Estimated by a model fitted to DFT

V2GaC(0001)/Ti5Si3(0001) interface; ML-r²SCAN+rVV10; interface separation energy: 4.93 J/m2
Zr3O(0001)/Nb2GaC(0001) interface; ML-r²SCAN+rVV10; interface separation energy: 4.82 J/m2
YInO3(10-10)/cubic CdSe(100) interface; ML-r²SCAN+rVV10; interface separation energy: 1.1 J/m2
I4/mmm NbGa3(001) on P-3m1 AgScSe2(10-10); ML-r²SCAN+rVV10 (remark: this method failed a lab check: work of separation); interface separation energy: 1.62 J/m2
P63/mmc Ti3SiC2(0001) on P-3m1 MgBe2N2(0001); ML-r²SCAN+rVV10 (remark: this method failed a lab check: work of separation); interface separation energy: 3.36 J/m2
C2/m Sr2Ru3O10(100) on I-42m Cu2ZnGeSe4(101); ML-r²SCAN+rVV10 (remark: this method failed a lab check: work of separation); interface separation energy: 0.7 J/m2
Nb3Au(100)/Tc(0001) interface; ML-r²SCAN+rVV10; interface separation energy: 4.78 J/m2
Hf(0001)/Yb(110) interface; ML-r²SCAN+rVV10; interface separation energy: 2.05 J/m2
Ti3Se4(10-10)/LaMg(110) interface; ML-r²SCAN+rVV10; interface separation energy: 1.62 J/m2
CuAl(10-1)/HoTl(110) interface; ML-r²SCAN+rVV10; interface separation energy: 2.3 J/m2
Co(0001)–C-terminated Ti3AlC(111) (antiperovskite structure) interface; ML-r²SCAN+rVV10 (remark: this method has passed no lab check, and failed one on pairs that react); work of interfacial separation per unit area: 4.48 J/m2
TaIr3(100)/BeO(10-10) interface; ML-r²SCAN+rVV10 (remark: this method failed a lab check: work of separation); interface separation energy: 1.58 J/m2
InTe(100)/SrBi2O4(100) interface; ML-r²SCAN+rVV10 (remark: this method failed a lab check: work of separation); interface separation energy: 0.32 J/m2
BaMoO4(001)/Bi2SiO5(100) interface; ML-r²SCAN+rVV10; interface separation energy: 0.9 J/m2
NiSi(001)/ZrTe(10-11) interface; ML-r²SCAN+rVV10; interface separation energy: 2.68 J/m2
Li2CeP2(0001)/Ca2PI(0001) interface; ML-r²SCAN+rVV10; interface separation energy: 0.2 J/m2